ML-r2SCAN+U gives Cu4Ta2ClO8F (P1) a predicted E_g of 1.56 eV.

ML-r2SCAN+rVV10 with HSE06 band edges gives Zn(0001) bonded to ZnO(10−10) an n-SBH of 0.03 eV.

ML-HSE06 predicts that V3Mo (Pmm2) has a predicted E_g of 0.00 eV.

ML-r2SCAN predicts that glassy Al2O3–La2O3–SiO2 (55.6 mol% Al2O3, 29.6 mol% La2O3, 14.8 mol% SiO2) (remark: a learned potential made the glass) has a predicted bandgap with tail states of 4.20 eV.

ML-r2SCAN+rVV10 gives GaNi2Sb(110) surface (Pmn21) a work function φ of 4.69 eV.

ML-r2SCAN+rVV10 gives AgTlPoS (I212121) an E_form of -0.14 eV per atom.

ML-HSE06 gives Zn2AgCaF8 (I-4m2) an ε_inf of 2.57.

ML-r2SCAN gives the (100) surface of GeSnSe (P213) an IP of 4.77 eV.

ML-r2SCAN gives the crystalline MoTiN2/HfO2 interface (remark: a learned potential made the glass) an unrelaxed work of separation of 1.99 J m-2.

ML-r2SCAN predicts that La15C13 (Immm) has a bulk modulus K of 62 GPa.

ML-r2SCAN with HSE06 band edges predicts that O vacancy in Al2SnO5 (Pbam) (remark: further charges may be stable) has an acceptor ionization energy (0/-1) of 4.51 eV.

ML-r2SCAN predicts that Cu2FeHf (P-1) has a predicted E_g of 0.00 eV.

ML-r2SCAN gives the (21-30) surface of Hf3Nb2Ge3 (P63/mcm) a surface energy per unit area of 2.16 J m-2.

ML-r2SCAN+rVV10 gives glassy TiO2-HfO2 (molar ratio 60:40) (remark: a learned potential made the glass) a mass density ρ_m of 6.28 g/cm³.

ML-r2SCAN predicts that the (100) surface of Y2Zr10In3Bi3As2 (C2) has a work function φ of 3.70 eV.

ML-r2SCAN gives NbAl3 on a Si(001) substrate, with segregated Ge an interfacial energy of 1.30 J m-2.

ML-r2SCAN predicts that SnGa3Sr7I3N8 (P21/m) has an ε_inf of 5.03.

ML-r2SCAN gives ThRh2O2C (I4/mmm) a room-temperature resistivity of 16.2 μΩ·cm.

ML-r2SCAN predicts that ZnRh2Y6 (P-3m1) has a plasma frequency ω_p of 2.47 eV.

ML-r2SCAN predicts that CuHf2As2 (P63/mmc) has an E_form of -0.78 eV per atom.

ML-HSE06 + SOC gives the interface of GaSb with In0.0625Al0.9375Sb on a (110) Al0.5625Ga0.4375Sb substrate (remark: this method failed a lab check) a valence band step from the second layer to the first layer of 0.40 eV.

ML-r2SCAN gives NbO(PO4) (P21/c) a static dielectric constant ε_0 of 14.5.

ML-HSE06 gives a S-on-Cu antisite defect in CuBS2 (Cc) (remark: further charges may be stable) an acceptor ionization energy (0/-1) of 0.80 eV.

ML-r2SCAN gives MgSe3 on an AlGaSb2(110) substrate an interfacial energy of 0.05 J m-2.

ML-r2SCAN and r2SCAN+rVV10 predicts that SnBa4Te6 (R-3c) has a static dielectric constant ε_0 of 15.8.

ML-r2SCAN+rVV10 gives UCaK2S4 (Cmmm) a bulk modulus K of 43.0 GPa.

ML-r2SCAN+U predicts that CaAl2O4 (Pna21) (at 300 K) has a κ_L (isotopically pure) of 2.57 W/(m K).

ML-DD-RSH-CAM predicts that a Nd-on-Ga antisite defect in GaNd25O39 (P1) (remark: further charges may be stable; 4f levels left out) has a charge-state transition level (+1/0) referenced to the VBM of 1.56 eV.

ML-r2SCAN with HSE06 band edges gives TiSb2 on CdTe(001) (remark: this method failed a lab check) an n-SBH of 0.42 eV.

ML-r2SCAN with HSE06 band edges predicts that Te on P's site in BaCuSi2P3 (P21/m) (in the growth that favours it most) (remark: further charges may be stable) has an E_form (E_F at midgap) of 1.62 eV.

ML-r2SCAN predicts that Sr4TeSe3 (R3m) has a r2SCAN electronic dielectric constant of 3.78.

ML-r2SCAN+U gives Ag2Sr(NaO)2(P2O7)2 (Cm) a bulk modulus K of 49.9 GPa.